Li3PO4 (space group Pmn21) by ML-DFT-r2SCAN → Fröhlich electron-phonon coupling parameter for holes 5.8